Calculated results with some random noise added

## rutile GeO2, migration of the vanadium interstitial, charge state +2, unpaired electrons: 3
approximate r²SCAN results
migration energy along [0 0 1]: 1.4 eV

## GaP, migration of the Mn interstitial, charge state 0, unpaired electrons: 3
approximate r²SCAN results
three-dimensional migration energy: 0.7 eV